Formula	Space group	Functional	Zero point energy [meV/atom]
Sc5As4Te	Immm	ML-r2SCAN	32.6
Cr3Ni5B6Mo4O32	P-1	ML-r2SCAN+U	90